Rough figures, taken from calculations and perturbed at random.

Turning to the P impurity occupying Si site 1 in the amorphous Ti0.50Si0.50 contact film on Si (sample 7, neighbouring atoms: 3 Ti and 2 Si), the approximate r2SCAN (VASP, relaxed, k points: 4) ΔΦBn amounts to about 0.1 eV.
For Yb3Si5 on Cd2SeTe(001) (remark: this method failed a lab check: a barrier's change between two contacts on one III–V crystal; this method failed a lab check: a barrier's change between two nitrides or other such compounds on Si or Ge), we find the approximate r2SCAN with HSE06 band edges Schottky barrier height for electrons to be about -0.50 eV.
For the association energy for p-type limit, EF = Ev (energy released on pairing) for Al on C's site next to As on C's site in C (Fd-3m), the approximate HSE value is 0.2 eV.
For the Em (3D) for vacancy-mediated Ag diffusion on the W sublattice in bcc wolfram (Im-3m, No. 229), the approximate r²SCAN value is about 1.76 eV.
